Calculated results with some random noise added

Calculations on a single Mg atom replacing Ga next to Li on the Ga sublattice in wurtzite GaN [P63mc] with approximate HSE06 yield a binding energy (positive if they attract) (Li_Ga(0) + Mg_Ga(-1) → Li_Ga–Mg_Ga(-1)) of -0.13 eV. Calculations on Nb-site Cu with an adjacent Nb vacancy in Nb [Im-3m] (bcc) with approximate r2SCAN yield a migration energy (in all three dimensions) of 1.46 eV.